Machine-learning estimates, not calculations

ML-r2SCAN run on SiC in F-43m, vacancy-mediated Hf diffusion, 3C, on Si's site, paired with a vacancy of Si, charge 0 finished: energy barrier for diffusion (excluding formation) = 5.19 eV